Learned estimates of DFT results for real and hypothetical materials (not first-principles results):

At the ML-r²SCAN level, Te₂N₃Br [P1] shows a non-SOC r2SCAN band gap of 1.59 eV.
At the ML-r²SCAN level, Ca₃Mg₂In₉ [Immm] shows an ε_2^inter(3 eV) of 13.6.
At the ML-r2SCAN shifted to the HSE06 gap level, HgLa₂CoS₅ [I4/mcm] shows a threshold energy for direct absorption of 10 per micrometer of 2.62 eV.
At the ML-r2SCAN+rVV10 level, the interface between cadmium(0001) and layered boron nitride-type boron nitride (0001) (remark: this method failed a lab check) shows an angle of contact of 102 degrees.
At the ML-r²SCAN level, ordered Hf₀.₅Ti₀.₅Rh [Fm3̄m] shows a K of 185 GPa.
According to ML-r²SCAN, CaTi₂In₂ [I4/mmm] has a minimum Drude plasma frequency over polarization directions of 1.61 eV.
At the ML-r²SCAN level, Mn₃VFe₂NiSb [P2/m] shows a luminous transmittance T_lum for a 10 nm thin film of 21.8 %.
According to ML-r²SCAN, C6H10INO2 [P-1] has a valence-band density-of-states effective mass of 8.7 m₀.